crystal; symmetry; system; functional; remark; result
Fe (110)/Y2Si2O7 (111); -; -; ML-r²SCAN+rVV10 with HSE06 band edges; -; n-type SBH 2.19 eV
interface of β-Al1.25In0.25Ga0.5O3 with β-Ga0.5Al1.5O3 (substrate: β-Al0.25Ga1.75O3(010)); -; -; an ML model of a dielectric-dependent hybrid + SOC; this method failed a lab check; valence band lineup (first layer measured from the second layer) -0.01 eV
orthorhombic perovskite BTO; -; neutral Ba vacancy (V_Ba), Ba-rich regime; ML-r2SCAN; -; defect formation enthalpy ΔH_f 9.69 eV
Bi2O3; P-1; (031) surface, from the bulk band edges; ML-HSE06; -; valence band maximum below the vacuum level 5.54 eV
O7Sb2SrZn; P21/c; -; ML-r2SCAN; -; ion-clamped dielectric constant (r²SCAN) 3.77
As3BaNaSn3; P4/nmm; -; ML-r²SCAN+rVV10; -; predicted band-gap energy 0.00 eV
Ge3Pd2RuSc3; Amm2; -; ML-r2SCAN; -; Drude plasma energy ħΩ_p 3.40 eV
interface of AlP with Ga0.5625Al0.4375As (substrate: GaAs(110)); -; -; ML-HSE06 + SOC; this method failed a lab check; conduction band lineup (second layer measured from the first layer) 0.57 eV
Al7AuScW4; P1; -; ML-r2SCAN; -; shear modulus G 91 GPa
LaTaO4 (lanthanum tantalate); P21/c; interstitial H (H_i); an ML model of the study of a defect (r²SCAN, against HSE06's band edges); further charges may be stable; defect formation energy for a midgap Fermi level, minimized over the allowed atomic chemical potentials 0.13 eV
Ho2Ru2ScSi3; Amm2; -; ML-r2SCAN; -; Drude plasma energy ħΩ_p 3.11 eV
amorphous Co73Ga19B8; -; -; ML-r2SCAN; a learned potential made the glass; material density 8.53 g/cm^3